To the reader: each result here is what a machine-learned model estimates the named functional would give, not a calculation or measurement. Some random noise has been added.

In this work, the binding energy (energy released when two neutral defects form a neutral pair) for the nearest-neighbour configuration of one C atom in place of a host Te atom and Pd at an interstitial site in ZnTe at the ML-estimated HSE06 level is 2.0 eV.
This section concerns S on a host lattice site at the interface of Si(001) with an overlayer of Cr3Ga (remark: an idealized interface), whose interface segregation energy (lowest-energy interface site minus semiconductor bulk site) in ML-estimated r2SCAN is -1.8 eV.
What does ML-estimated HSE06 give for the pair dissociation energy (energy needed to split the neutral pair into isolated neutral defects) of the nearest-neighbour pair of substitutional W and Fe substituting for Ge in germanium? about 1.5 eV.
For a system consisting of the Ta_i defect adjacent to the H_i defect in SrTiO3 (I4/mcm), the ML-estimated HSE06 binding energy (cost of moving the two defects far apart, all species neutral) is about 0.4 eV.
The ML-estimated r2SCAN functional places the solute segregation energy (energy with the dopant at its preferred interface site less that with it in the semiconductor) for In at a site normally held by Ge sitting between the Re film and the Ge(110) surface (remark: an idealized interface) at about -0.79 eV.
With the ML-estimated r2SCAN functional, the film-substrate work of separation (including relaxation, with the impurity remaining on the surface where it is more stable) for In2O3(0001) (corundum structure) coated with Cu(111), with H at 0.38 monolayer coverage at the boundary (remark: not checked against measurements) works out to 0.6 J/m².
Evaluating the relaxed film-substrate work of separation for TiN(001) on Ti-ended Ti3AlC2(0001) (312 MAX structure) with S impurities at 8.2e14 cm⁻² where the two meet (remark: this method has passed no lab check, and failed one on pairs that react) with ML-estimated r2SCAN+rVV10 gives about 1.2 J/m2.
